Neural-network predictions for materials that may not exist.

compound; symmetry; system; method; remark; result
TaSr3POF18; C2/m, #12; -; ML-r²SCAN+rVV10; -; hole effective mass 29.8 m_e
Pt3Ir16CuSc20; R3m, #160; -; ML-r²SCAN+rVV10; -; estimated bandgap energy 0.00 eV
VCoSi contact to zinc sulfide (001); -; -; ML-r²SCAN with HSE06 band edges; this method failed a lab check; ΦBn 1.32 eV
SnPt8Rh2; C2/m, #12; (310) surface plane; ML-r2SCAN; -; workfunction 5.30 eV
Ag5Sr2Ba; P63/mmc, #194; -; ML-r2SCAN; -; bulk modulus K 35.5 GPa
NiCoGe2; Pmn21, #31; (010) surface plane; ML-r2SCAN; -; E_surf 1.73 J m-2
rhombohedral RbLuS2(0001)/cubic calcium selenide (100) heterojunction; -; -; ML-r²SCAN+rVV10 with HSE06 band edges; -; valence band discontinuity ΔEv (positive if higher in RbLuS2) 2.51 eV
amorphous Al44B37Si19 oxide; -; -; ML-r²SCAN with HSE06's shift; "a learned potential made the glass; this method failed a lab check"; estimated Tauc band gap 6.74 eV
Al12Pd6Ca; R-3m, #166; -; ML-r2SCAN; -; Drude plasma frequency 2.68 eV
Co2Pd6B; Fm-3m; -; ML-r2SCAN; -; modulus of elasticity in shear 47.9 GPa
AgNdFrPoTe2; Cmcm, #63; -; ML-r²SCAN+rVV10; -; bulk modulus K 24.8 GPa
amorphous Ge13Ga7Si7Se73; -; -; ML-r²SCAN+D3; a learned potential made the glass; formation energy per atom -0.23 eV per atom
Sn2PdMg2; Fmm2, #42; (110) surface plane; ML-r2SCAN; -; E_surf 0.67 J m-2
TiGa3 contact to silicon(111); -; -; ML-r²SCAN with HSE06 band edges; this method failed a lab check; ΦBn 0.45 eV
Ba2GeP2; P21/c, #14; (110) surface plane; ML-r2SCAN; -; ionisation energy 2.55 eV
Sc2La2C3; I213, #199; -; ML-r2SCAN; -; bulk modulus K 81 GPa